# Machine-learning estimates for real and hypothetical materials

Task: estimate the ML-r²SCAN+rVV10 result for PbCdOF$_{2}$ (space group P222).
Answer: electron effective mass 0.85 m₀

Q: What does ML-r2SCAN give for amorphous Si-Y-La-O-N (cation ratio Si:Y:La = 42:32:26, N/(N+O) = 0.22) (remark: a learned potential made the glass)?
A: The energy of formation (E$_{form}$) is -3.00 eV per atom.

Q: What does ML-r²SCAN+rVV10 give for Ca3NaI3 (space group Pm-3m)?
A: The predicted E$_{gap}$ is 0.00 eV.

Q: What does ML-r²SCAN+rVV10 give for amorphous InSnNbO$_{x}$ (In:Sn:Nb = 50:38:12) (remark: a learned potential made the glass)?
A: The Young's modulus E is 112 GPa.

Q: What does ML-r2SCAN give for a neutral Ag vacancy defect in SrAl$_{9}$Ag$_{2}$Pd (space group Amm2) (Ag-rich chemical potentials)?
A: The formation energy E$_{f}$ is 1.07 eV.

Q: What does ML-r2SCAN give for Au2Hg2In (space group P-3m1)?
A: The predicted E$_{gap}$ is 0.00 eV.

Q: What does ML-r²SCAN+rVV10 give for MoB$_{2}$Te$_{4}$ (space group P-3m1)?
A: The predicted E$_{gap}$ is 0.88 eV.

Task: estimate the ML-r2SCAN result for Ge$_{4}$AuAlSi$_{2}$ (space group I4/mcm).
Answer: compression modulus 79 GPa

Q: What does ML-r²SCAN+rVV10 give for a neutral K vacancy in KAsSeS (space group Cc) (K-rich)?
A: The formation energy E$_{f}$ is 3.81 eV.

Task: estimate the ML-HSE06+SOC result for the junction between Al$_{0.9375}$Ga$_{0.0625}$As$_{0.375}$P$_{0.625}$ and AlAsP (P content 18.75%), (001) orientation, at the in-plane lattice constant of Si (remark: this method failed a lab check).
Answer: E$_{v}$(Al$_{0.9375}$Ga$_{0.0625}$As$_{0.375}$P$_{0.625}$) - E$_{v}$(AlAs$_{0.8125}$P$_{0.1875}$) -0.23 eV

Q: What does ML-r2SCAN give for CaGa2Ge2O8 (space group P-1)?
A: The modulus of elasticity in shear is 30.4 GPa.

Task: estimate the ML-r²SCAN+rVV10 result for K$_{3}$GdI$_{6}$ (space group P2$_{1}$/c).
Answer: compression modulus 13.0 GPa